LaNi/amorphous ZrO2 was studied in ML-DFT (r2SCAN) (remark: a learned potential made the glass; this method failed a lab check), where its Φm,eff equals 3.57 eV.